Estimates, from a fitted model

# ML-estimated thermal conductivity [W m⁻¹ K⁻¹]; ML-estimated hardness [GPa]; ML-estimated melting point [K]; ML-estimated formation enthalpy [eV/atom]; ML-estimated bulk modulus B [GPa]
K3TlCl4 = 1.24, 0.20, 810, -1.9, 16.9
SnS2O6 = 3.17, 2.9, 610, -1.4, 17.0
CdSm2Se4 = 1.75, 2.2, 1600, -1.7, 61
AlVAs2 = 7.9, 5.1, 1500, -0.54, 87
Rb3TeF = 0.80, 0.78, 1000, -1.9, 20.4
YbS3 = 2.54, 3.1, 1300, -1.4, 48.9
RbY(WO4)2 = 2.81, 4.4, 1600, -2.7, 107
Mn3SiGe = 7.0, 8, 1400, -0.27, 122
CsAsS2 = 0.98, 0.55, 730, -0.77, 12.9
Cm Ca4EuSc3O10 = 2.94, 9, 2200, -3.6, 128
NaLuTeO5 = 2.30, 6.9, 1700, -2.3, 123
Sr2Mg7Sb6 = 2.78, 1.9, 1400, -0.73, 37.8
tetragonal BaTm2PdO5 (#127) = 2.17, 8, 2200, -3.1, 145
Sr4BiPNi = 0.72, 2.3, 1300, -0.8, 38.0
Ca0.85Pb0.15O = 3.41, 6.1, 2200, -2.9, 107
ZrSbOs = 9.9, 6.5, 2100, -0.59, 169
Sr0.35Ni0.65F2 = 3.20, 2.8, 1500, -2.9, 76
Sc3Ga5S12 = 2.66, 3.7, 1300, -1.4, 48.3
La2Dy2Hf2As2O15 = 2.30, 7.0, 2000, -3.2, 137
Cu12Sb4Se13 = 0.65, 2.0, 870, -0.25, 39.3
Cd2Si = 7.4, 3.1, 850, 0.02, 63
Ca0.4Sr0.6F2 = 3.95, 1.6, 1600, -4.2, 72
Tb2Si0.7Sn0.3S5 = 1.10, 3.9, 1600, -1.8, 69
BaBe2As2 = 4.21, 4.6, 1800, -0.74, 62